Estimated by a model fitted to DFT

| formula | theory | remark | result |
|---|---|---|---|
| P63/mcm Ti5Si3(10-10) on Pnma Nb2C(100) | surrogate r2SCAN+rVV10 | - | interface separation energy 4.17 J/m2 |
| C2/c Pd5B2(100) on Pcca BiGaO3(010) | surrogate r2SCAN+rVV10 | this method failed a lab check: work of separation | interface separation energy 1.28 J/m2 |
| face-centered cubic Au(110)/tetragonal Si₃Ge(112) [diamond structure (110)] interface | surrogate r2SCAN+rVV10 | this method failed a lab check: work of separation | interface separation energy 2.36 J/m2 |
| P63/mmc Mg(10-10) on Fm-3m NaF(100) | surrogate r2SCAN+rVV10 | this method failed a lab check: work of separation | interface separation energy 0.4 J/m2 |
| Fm-3m TaC(100) on Ccce AuSn4(010) | surrogate r2SCAN+rVV10 | - | interface separation energy 1.23 J/m2 |
| Pm-3m LaZn(111) on Pm-3m NbIr3(100) | surrogate r2SCAN+rVV10 | - | interface separation energy 3.96 J/m2 |
| tetragonal Y₂BiO₂(001)/tetragonal TlInSe₂(110) interface | surrogate r2SCAN+rVV10 | this method failed a lab check: work of separation | interface separation energy 1.9 J/m2 |
| I4/mcm CsN3(110) on Fm-3m Li2Te(111) | surrogate r2SCAN+rVV10 | - | interface separation energy 0.28 J/m2 |
| Sn(100) on a B-terminated aluminium diboride-structured TiB₂(0001) substrate | surrogate r2SCAN+rVV10 | this method has passed no lab check, and failed one on pairs that react | work of interfacial separation per unit area 2.24 J/m2 |
| tetragonal Hf₅Te₄(110)/cubic SnTe(110) interface | surrogate r2SCAN+rVV10 | this method failed a lab check: work of separation | interface separation energy 0.66 J/m2 |
| cubic TiC(100)/hexagonal CaAgAs(101̄0) interface | surrogate r2SCAN+rVV10 | this method failed a lab check: work of separation | interface separation energy 1.44 J/m2 |
| orthorhombic Pd₂B(101)/orthorhombic Rh₂O₃(100) interface | surrogate r2SCAN+rVV10 | this method failed a lab check: work of separation | interface separation energy 2.63 J/m2 |